Estimated by a model fitted to DFT

* In₂O₃ [Ia3̄], Fe hopping between interstitial positions, bixbyite, q=+4: surrogate HSE06 migration barrier 1.17 eV